Rough figures, taken from calculations and perturbed at random

crystal & system & theory & fixed-charge binding energy (q = -2) [eV] \\
\hline
α-Al2O3 & complex of a Ca_Al substitution and a Ti atom occupying an Al site & approximate HSE06 & 0.01 \\